Surrogate-model predictions

We ran surrogate DFT (r2SCAN) on Sb migration by the interstitial mechanism in Y3Al5O12 (Ia-3d) (garnet, charge +5) and found that its migration barrier is 2.02 eV.
When Va_C-mediated Sn_C diffusion in 4H-SiC (P6₃mc) (2- charge state) is calculated with ML-estimated DFT (r2SCAN), the migration barrier is 4.63 eV.
When diffusion of interstitial B in zinc-blende GaSb (F4̄3m) (1- charge state) is calculated with estimated hybrid DFT (HSE06), the migration barrier is 0.79 eV.
When H migration by the vacancy mechanism in Co (P63/mmc) (hcp, on Co's site, paired with a vacancy of Co) is calculated with ML-predicted DFT (r2SCAN), the migration barrier is 0.61 eV.
We ran estimated DFT (r2SCAN) on diffusion of interstitial C in zinc-blende ZnSe (F4̄3m) (neutral charge state) and found that its migration barrier is 0.98 eV.
We ran ML-estimated hybrid DFT (HSE06) on diffusion of interstitial S in polar orthorhombic HfO₂ (Pca2₁) (neutral charge state) and found that its migration barrier is 1 eV.
We ran ML-estimated DFT (r2SCAN) on Ni migration by the interstitial mechanism in WSe2 (P63/mmc) (bulk 2H, charge +1) and found that its migration barrier is 0.92 eV.
We ran ML-predicted DFT (r2SCAN) on Va_Si-mediated Ga_Si diffusion in fluorite-type NiSi₂ (Fm3̄m) and found that its migration barrier is 1.74 eV.